Estimates, from a fitted model

For each compound: ML-estimated incompressibility [GPa]; ML-estimated thermal conductivity [W/(m K)]; ML-estimated volume per atom [Å³]
orthorhombic Cs2MgBr4 (Cmmm) is 14.5, 0.52, 37.6
B0.99Al0.01P is 169, 243, 11.87
PtMgO2 is 193, 88, 10.84
BaZnAsBr is 38.1, 1.19, 28.1
Rb2PtSb2 is 20.1, 0.78, 35.4
CaFe3Ge2HO9 (P21/c) is 121, 2.43, 11.17
LaFe4Tl12 is 56, 6.2, 23.2
KZnBr3 is 14.3, 0.58, 31.0
SrNi5 is 118, 35.6, 14.46
Ba2SrVO6 is 69, 1.60, 16.79
La2Cr4HgSe10 is 75, 1.01, 22.6
GeB3 is 141, 35.1, 10.70
MnH2 is 73, 13.4, 7.64
Cd(CS)2 is 25.3, 2.06, 19.06
SrTiF6 is 46.1, 2.02, 13.67
CaMg7O12 is 136, 5.1, 10.05